Al17.3Si15.8La4.5O57.9N4.4 glass was studied in ML-HSE06 (remark: a learned potential made the glass), where its estimated gap with tail states equals 4.88 eV. Within ML-HSE06 + SOC, an AlAs0.5625P0.4375/AlAs0.4375P0.5625 heterostructure, (001) orientation, at the in-plane lattice constant of InP (remark: this method failed a lab check) is found to have a hole barrier from the first layer into the second of 0.03 eV. a P6H18MnN4Se3Sn(001) slab (space group P-1, No. 2) (from the bulk band edges) was studied in ML-HSE06, where its ionization energy equals 4.79 eV. Ga2ZnGeN4 (space group P-42m, No. 111) was studied in ML-r2SCAN, where its estimated band gap equals 1.78 eV. Within ML-RPBE, an IrPt7S16(010) slab (space group Immm, No. 71) is found to have an adsorption energy of H by RPBE of -0.49 eV. Within ML-r2SCAN, a SnSrGe(01-13) slab (space group P-3m1, No. 164) is found to have a work function of 3.57 eV. Within ML-r2SCAN+rVV10, Al3Sc(111) on aluminium diboride-structured MgB2(10−11) (remark: this method failed a lab check) is found to have a work of separation of 2.33 J/m². BaS6 (space group Pbca, No. 61) was studied in ML-r2SCAN+rVV10, where its mean electron mass equals 1.25 m_e. Within ML-r2SCAN+rVV10, I41/amd TiO2(101) on F-43m InAs(100) (remark: this method failed a lab check) is found to have a work of separation of 0.56 J/m². Within ML-r2SCAN+D4, Cd2SeBr2 (space group R-3m) is found to have an estimated band gap of 1.84 eV. Within ML-r2SCAN+rVV10, Nb4O2F19 (space group P2_1, No. 4) (at 300 K) is found to have an isotopically pure lattice thermal conductivity of 0.80 W/(m K). amorphous Si77N23 oxide was studied in ML-r2SCAN with HSE06's shift (remark: a learned potential made the glass; this method failed a lab check), where its estimated Tauc gap equals 5.78 eV. a Ta2ScN(021) slab (space group Cmmm, No. 65) was studied in ML-r2SCAN, where its surface energy equals 2.32 J/m2. Within ML-r2SCAN+U, BiPbO2Br (space group Cmcm, No. 63) (remark: without LO-TO splitting) is found to have a top optical phonon of 521 cm-1. Within ML-r2SCAN+U+rVV10, Sr3Cr2ZrO9 (space group C2) (at 300 K) is found to have an isotopically pure lattice thermal conductivity of 4.4 W/(m K). Within an ML model of a learned potential, germanium-antimony-tellurium glass (27 at.% Ge, 8 at.% Sb and 65 at.% Te) is found to have a density of 5.52 g/cm³. HfW2 on SiGe(110) was studied in ML-r2SCAN, where its interface energy equals 0.39 J/m². Ni(111) on MnP-structured NiSi(011) was studied in ML-r2SCAN+rVV10 (remark: this method failed a lab check), where its work of separation equals 3.81 J/m². Within ML-r2SCAN+rVV10, Ag2Cu3CoAsP3 (space group P3m1, No. 156) is found to have a bulk modulus of 116 GPa. Rb4KF5 (space group I4/m) was studied in ML-r2SCAN0, where its estimated band gap equals 7.66 eV. Within ML-r2SCAN, AlInMgO4 (space group P2/m, No. 10) is found to have a mean electron mass of 0.34 m_e. Within ML-HSE06, Ge31.8Y3.1O58.6N6.5 glass (remark: a learned potential made the glass) is found to have an estimated gap with tail states of 3.99 eV. a Zn2NbTi3(11-21) slab (space group P-3m1, No. 164) was studied in ML-r2SCAN, where its work function equals 3.78 eV. Within an ML model of the study of adsorption in HSE06 (starting from r2SCAN's structures), a Cu5GaAl2Sc2(0001) slab (space group R-3m, No. 166) is found to have an adsorption energy of O by HSE06 of -1.33 eV. Within ML-r2SCAN, the (11-22) surface of Hf26O35 (space group P312) is found to have a surface energy of 1.60 J/m2. Within ML-r2SCAN+U+rVV10, BeMn9K6Br26 (space group P-3m1, No. 164) (at 300 K) is found to have an isotopically pure lattice thermal conductivity of 0.54 W/(m K). a NaSbO3/PbGeO3 heterostructure, (001) orientation, at the in-plane lattice constant of PbGeO3 was studied in an ML model of a dielectric-dependent hybrid + SOC (remark: this method failed a lab check), where its hole barrier from the first layer into the second equals -1.63 eV. V(110) on In2O3(110) (bixbyite type) was studied in ML-r2SCAN+rVV10 with HSE06 band edges, where its electron barrier equals -0.62 eV. Within ML-r2SCAN+rVV10 with HSE06 band edges, a rock-salt NbN(100) contact on rhombohedral TiNb3O6(10-11) (remark: this method failed a lab check) is found to have an electron barrier of 0.51 eV. PtCu15Zn15ScLa2Ca2 (space group P3m1, No. 156) was studied in ML-r2SCAN, where its shear modulus equals 35.3 GPa. Sn2Ga14In13P27 (space group Pm, No. 6) was studied in ML-r2SCANh, where its static permittivity equals 13.2. Within ML-r2SCAN with HSE06 band edges, interstitial Y in YTaO4 (space group I41/a) (remark: further charges may be stable) is found to have a transition level above valence band (+1/0) of 4.79 eV.